# Properties predicted by machine learning for materials that may not exist (not simulated directly)

When the C4H10N12O2 (101) surface (space group Cc, No. 9) is calculated with ML-r2SCAN+rVV10, the IP is 6.43 eV.